Estimates for ideal, clean interfaces

Task: estimate the estimated r2SCAN+rVV10 result for a CsCl-type SmRh (100)/orthorhombic KNbO$_{3}$ (100) junction (remark: this method failed a lab check: work of separation).
Answer: work of separation 1.44 J m-2

Q: What does estimated r2SCAN+rVV10 give for a cubic TiN (100)/orthorhombic Rb$_{2}$P$_{3}$ (111) junction (remark: this method failed a lab check: work of separation)?
A: The work of separation is 0.75 J m-2.

Task: estimate the estimated r2SCAN+rVV10 result for a rhombohedral Sb (0001)/rock-salt InTe (100) junction.
Answer: work of separation 0.36 J m-2

Q: What does estimated r2SCAN+rVV10 give for a cubic Nb$_{3}$Pt (100)/trigonal Rb$_{2}$PtC$_{2}$ (10$\bar{1}$0) junction (remark: this method failed a lab check: work of separation)?
A: The work of separation is 1.6 J m-2.